Estimates from a network trained on simulations.

compound, symmetry, case, method, remark, result
SnGeTe2, Pm, Sb on Sn's site, "an ML model of the study of a defect (r2SCAN+rVV10, against HSE06's band edges)", further charges may be stable, defect formation energy at mid-gap under the most favorable growth conditions 0.36 eV
Li₂Hf₃Sn₅, P4/mbm, -, ML-r2SCAN, -, rigidity modulus 39.5 GPa
HoGeSi, Cmcm, -, ML-r2SCAN, -, E_form -0.63 eV/atom
cubic CsBr(110) on a zinc-blende AlSb(110) substrate, -, -, ML-r2SCAN+rVV10 with HSE06 band edges, -, valence band offset ΔEv (positive if lower in AlSb) -3.01 eV
SbS, Pm-3n, -, ML-PBEsol, -, rigidity modulus 11.8 GPa
CoTiF₆, R-3m, -, ML-HSE06, -, predicted E_gap 3.90 eV
C₁₂H₈Ba₂S₄O₁₄, C2, -, ML-HSE06, -, predicted E_gap 4.42 eV
BiAlTeO₆, P-6c2, oxygen vacancy, ML-DD-RSH-CAM, further charges may be stable, acceptor ionization energy (0/-1) 3.76 eV
Pd(C₂H₈N₂)(C₂O₄), C2/m, -, ML-r2SCAN+rVV10, without LO-TO splitting, maximum zone-center phonon frequency (no LO-TO splitting) 3468 1/cm
Gd₄Si₃S₁₂, R3c, "sulfur diffusion via vacancies, ion charge: -2, path: the easiest", ML-HSE06 on a learned potential's paths, -, migration energy ΔEm 0.68 eV
Mg8Zn6Si2Ni15Pd, P4/mmm, -, ML-r2SCAN, -, Drude plasma frequency 4.62 eV
Na3PaNp2N6, C2/m, -, ML-r2SCAN+rVV10, -, bulk modulus 96 GPa
P63/mmc Ti3Al(10-10) on R-3c Al2O3(11-23), -, -, ML-r2SCAN+rVV10, this method failed a lab check, separation work 2.48 J/m^2
AuGa2, Fm-3m, (110) surface, ML-r2SCAN, -, work function 4.58 eV
Cs3TaTe4, Pnma, -, ML-r2SCAN+rVV10, without LO-TO splitting, maximum zone-center phonon frequency (no LO-TO splitting) 221 1/cm
non-crystalline germanium-tellurium (18 at.% Ge and 82 at.% Te), -, -, an ML model of a learned potential, -, specific mass 5.43 g/cm^3
"β-Al₁.₂₅In₀.₂₅Ga₀.₅O₃/β-AlIn₀.₂₅Ga₀.₇₅O₃ heterojunction, strained to β-AlGaO₃ (001)", -, -, an ML model of a dielectric-dependent hybrid + spin-orbit coupling, this method failed a lab check, valence band offset ΔEv (positive if lower in β-AlIn₀.₂₅Ga₀.₇₅O₃) -0.08 eV
two-layer LiClO₂ slab, -, -, ML-r2SCAN+rVV10, this method failed a lab check, interfacial work of separation 0.285 J/m^2
non-crystalline Ti₂₈.₃Ba₇.₅O₆₄.₂, -, -, ML-r2SCAN+rVV10, a learned potential made the glass, Young's modulus of elasticity 92 GPa
K₂NaZn₂H₅C₄O₁₄, P2₁/c, -, ML-G0W0 with spin-orbit coupling, -, predicted E_gap 8.09 eV
film of PtGe₂ on BeTe(001), -, -, ML-r2SCAN, -, γ_int 0.81 J/m^2
Ba₆CeO₈, Fm-3m, -, ML-r2SCAN, without LO-TO splitting, maximum zone-center phonon frequency (no LO-TO splitting) 503 1/cm
Fe₂CoRh, Fm-3m, -, ML-r2SCAN, -, intrinsic resistivity at 300 K 4.42 μΩ·cm
GaN covered by amorphous Nb₀.₇Y₀.₃O₂.₂, -, -, ML-r2SCAN with hybrid band edges, a learned potential made the glass; this method failed a lab check, "conduction band offset (CBO, barrier for electrons) 1.00 eV"